Rough figures, taken from calculations and perturbed at random

Crystal	Case	Theory	Remark	Binding energy associated with F_O(+1) + N_O(+5) → F_O–N_O(+6) [eV]
polar orthorhombic HfO2	F on the O sublattice and N substituting for O on neighbouring sites	approximate HSE06	the host may rearrange around F_O–N_O(+6); F_O–N_O(+6) may not be converged; the host may rearrange around N_O(+5); N_O(+5) may not be converged	-1.06